A fitted model's guesses for real and hypothetical materials (not first-principles results):

Compound  Symmetry  Case  Theory  Ionization potential (IP) [eV]
NbRb3TeS3  #62  (2 1 1)-oriented surface, from the bulk band edges  ML-r²SCAN+rVV10  4.7
lutetium scandate (LuScO3)  #148  (10-11)-oriented surface, from the bulk band edges  ML-DFT-HSE06  6.9
CsSeH  I4/m  (101) surface, from the bulk band edges  ML-r²SCAN+rVV10  4.6
C8H7ClO2S  #14  (0 1 0)-oriented surface, from the bulk band edges  ML-DFT-r2SCAN  5.7